Machine-learned estimates follow: all values approximate what the named method would give, and none is a calculation or measurement. Some random noise has been added.

The ML-estimated r2SCAN functional places the relaxed work of adhesion for an overlayer of Ag(001) on Ru-ended RuSi(111) (caesium chloride structure) with B at a coverage of 0.80 ML at the buried interface (remark: not checked against measurements) at about 1.9 J/m².
With ML-estimated r2SCAN, the segregation energy (final minus initial energy as the dopant leaves the semiconductor interior for the best interface site) for a single Sc interstitial at the interface that Si(111) forms with Y (remark: an idealized interface) is about -0.54 eV.
As for a complex of H occupying one Ge site and an interstitial N atom at nearest-neighbour separation in SiGe, the complex binding energy (sum of the two neutral formation energies minus that of the neutral pair) with ML-estimated HSE06 comes out at about 2.91 eV.
ML-estimated HSE06 puts the binding energy for the 1NN complex of interstitial Ta with the Be-on-Ge substitution in Ge (remark: all defects neutral) at 1.6 eV.
In this work, the relaxed separation energy per unit area for V(110) on rock salt-type HfC(110) with F at a coverage of 1/2 ML trapped beneath the film (remark: this method has passed no lab check, and failed one on pairs that react) at the ML-estimated r2SCAN+rVV10 level is 2.08 J/m2.
Turning to the nearest-neighbour pair of a single Mo atom replacing Al and one Al atom in an interstitial position in LaAlO3 (R-3c), the ML-estimated HSE06 pair stabilization energy (energy saved by combining two neutral defects into a neutral complex) amounts to 1.83 eV.
If you need the binding energy (energy released when two neutral defects form a neutral pair) for the nearest-neighbour configuration of the Te-on-O substitution and an empty O lattice site in Y2O3, ML-estimated HSE06 gives 0.93 eV.
The table lists the ML-estimated r2SCAN+rVV10 interfacial work of separation (both surfaces relaxed, impurity retained by the one that binds it more strongly) for an interface holding S at a dose of 1.2e15 cm^-2 between Ag(111) and Ta3N5(110) (pseudobrookite structure) (remark: this method failed its lab check) as about 0.7 J/m2.
The ML-estimated HSE06 functional places the interstitial-to-cluster binding energy for one Pt atom in an interstitial position held at a dopant-vacancy complex of composition AlV in silicon (remark: all defects neutral) at 4.28 eV.
